# Output of a DFT surrogate for real and hypothetical materials (not first-principles results)

Q: What does ML-HSE06 give for LaFeGe2O7 (space group P21/c, monoclinic)?
A: The electronic permittivity is 3.70.